# Predictions of a model fitted to DFT for possibly hypothetical materials (not simulated directly)

1T-TaS2/monolayer α-In2Se3 (tetrahedral In down)
functional: ML-r2SCAN+rVV10
unrelaxed W_sep: 0.25 J m-2

BaCdP2S7 (space group #62)
functional: ML-DFT (r2SCAN)
effective mass of electrons: 1.58 m_e

Cs3In3FeCu3F21 (space group #1)
functional: ML-r2SCAN+U+rVV10
modulus of elasticity in shear: 22.0 GPa

Ni6Ir3Ga2Si (space group I4/mmm)
functional: ML-DFT (r2SCAN)
predicted energy gap: 0.00 eV

(Ta2O5)0.37(Al2O3)0.311(HfO2)0.319 glass
functional: ML-DFT (r2SCAN)
remark: a learned potential made the glass
dielectric constant κ (static): 14.3

(10-11) Cu2AgSn4 surface (space group #166)
functional: ML-DFT (r2SCAN)
vacuum work function: 4.36 eV

(01-12) LuZrO2 surface (space group #166)
functional: ML-r2SCAN+rVV10
vacuum work function: 2.85 eV

(001) MoPI surface (space group #12)
functional: ML-r2SCAN+rVV10
surface formation energy: 0.15 J m-2

W3Se4 (space group #148), Se diffusion via vacancies, path: the easiest
functional: ML-r2SCAN on a learned potential's paths
migration energy barrier: 1.63 eV

YRhSi (space group #189)
functional: ML-DFT (r2SCAN)
predicted energy gap: 0.00 eV

In0.0625Ga0.9375As0.8125P0.1875/In0.625Ga0.375P on GaP(110)
functional: ML-HSE06 + spin-orbit coupling
remark: this method failed a lab check
VBM of the first layer relative to the second layer: 0.34 eV

(010) Li4Ca3Co9Sb4 surface (space group #69)
functional: ML-r2SCAN+rVV10
surface formation energy: 0.75 J m-2

MnFe6CoRhPt (space group P4mm), (001) surface
functional: ML-DFT (r2SCAN)
surface formation energy: 2.20 J m-2

Mg2O2 (space group #194), Mg diffusing interstitially, ion charge: 1, path: the easiest
functional: ML-r2SCAN on a learned potential's paths
migration energy barrier: 1.08 eV

BaTi3S3O13 (space group #156), at 300 kelvin
functional: ML-DFT (r2SCAN)
lattice thermal conductivity κ_pure of isotopically pure material: 1.81 W/(m K)

interface between a-Ca0.6Si0.4O1.4 and GaN
functional: ML-r2SCAN with hybrid band edges
remark: a learned potential made the glass; this method failed a lab check
electron injection barrier: 2.45 eV

ScRh/GaN(000-1) stack
functional: ML-r2SCAN with HSE06 band edges
remark: this method failed a lab check
E_c − E_F at the interface: 0.79 eV

Zn2GaO2N (space group Cmc21), interstitial H
functional: an ML model of the study of a defect (r2SCAN, against HSE06's band edges)
remark: further charges may be stable
defect formation enthalpy at mid-gap E_F under the growth conditions most favourable to the defect: 0.50 eV

PuOF (space group P4/nmm)
functional: ML-hybrid DFT (HSE06)
predicted energy gap: 2.76 eV

In0.25Ga0.75As0.25P0.75/Al0.6875Ga0.3125As0.9375P0.0625 on AlAs(001)
functional: ML-HSE06 + spin-orbit coupling
remark: this method failed a lab check
CBM of the second layer relative to the first layer: 0.09 eV

(01-18) YFe surface (space group #166)
functional: ML-BEEF-vdW, on RPBE's structures
ΔE_CO* (BEEF-vdW): -2.27 eV

CuGa2AsSe2 (space group #119), vacant Ga site (Va_{Ga}), at the allowed chemical potentials that minimize its formation energy
functional: ML-r2SCAN with HSE06 band edges
remark: further charges may be stable
defect formation energy with E_F halfway between the VBM and CBM: 2.27 eV

(210) Mg2Ga2O5 surface (space group #55)
functional: ML-DFT (r2SCAN)
surface formation energy: 1.30 J m-2

(110) Pt2Al surface (space group #225)
functional: ML-DFT (r2SCAN)
vacuum work function: 4.96 eV